# Values estimated by a neural network for possibly hypothetical materials (not first-principles results)

| compound | symmetry | system | theory | ionization energy [eV] |
|---|---|---|---|---|
| Sc$_{3}$NiO$_{6}$(111) surface | Ia$\bar{3}$ | - | ML-r2SCAN | 5.84 |
| BaLa$_{2}$O$_{4}$(110) surface | Pnnm | - | ML-r²SCAN+rVV10 | 3.83 |
| Li$_{7}$IrO$_{6}$(01$\bar{1}$5) surface | R3 | - | ML-r2SCAN | 3.50 |
| Ag$_{3}$ScO$_{3}$(01$\bar{1}$2) surface | R3c | - | ML-r²SCAN+rVV10 | 5.41 |
| Ca$_{3}$Y$_{2}$Sb$_{4}$(001) surface | P2$_{1}$ | - | ML-r²SCAN+rVV10 | 3.65 |
| Rb3Ag3Mo2WO12 | Cm | (110) surface | ML-r2SCAN | 5.12 |
| KLiFe$_{2}$Se$_{4}$(100) surface | Ima2 | - | ML-r2SCAN | 5.35 |
| lithium iron(III) pyrophosphate(010) surface | P$\bar{1}$ | - | ML-r2SCAN | 7.10 |
| LuBeAlO4 | Pnma | (210) surface | ML-r²SCAN+D4 | 6.28 |
| Si$_{3}$SnO$_{8}$(201) surface | Cmmm | - | ML-r2SCAN | 7.63 |
| Cs$_{2}$SnO$_{2}$(10$\bar{1}$) surface | P$\bar{1}$ | - | ML-r²SCAN+rVV10 | 2.56 |
| Ba$_{6}$P$_{2}$S$_{3}$(0001) surface | P$\bar{3}$m1 | - | ML-r²SCAN+rVV10 | 2.86 |
| Rb$_{2}$KAlF$_{6}$(111) surface | Fm$\bar{3}$m | - | ML-r2SCAN | 5.83 |
| SnSiS3 | P21/c | (10-2) surface | ML-r²SCAN+rVV10 | 5.77 |
| SrTiTeO$_{5}$(001) surface | P2$_{1}$/m | - | ML-r2SCAN | 5.69 |
| Mo$_{2}$Ge$_{3}$O$_{12}$(110) surface | Cccm | - | ML-PBEsol | 7.92 |
| K4Mg2TiIrO6F6 | I4/mmm | (100) surface | ML-r²SCAN+rVV10 | 5.00 |
| aluminum antimonate(010) surface | P2/c | - | ML-r²SCAN+rVV10 | 8.04 |
| Ba(ClO3)2 | Fdd2 | (010) surface | ML-r2SCAN | 7.35 |
| Bi$_{7}$AlSi$_{8}$O$_{28}$(31$\bar{1}$) surface | C2 | - | ML-r2SCAN | 6.46 |
| RhLuO$_{3}$(001) surface | Pnma | - | ML-r²SCAN+U | 5.01 |
| Ba$_{5}$PtSe$_{4}$(112) surface | I4/mmm | - | ML-r²SCAN+rVV10 | 3.93 |
| BeInPTe(11$\bar{2}$0) surface | P6$_{3}$mc | - | ML-r2SCAN | 5.35 |
| Na$_{2}$Sn$_{2}$S$_{5}$(110) surface | C2/c | - | ML-r²SCAN+rVV10 | 5.81 |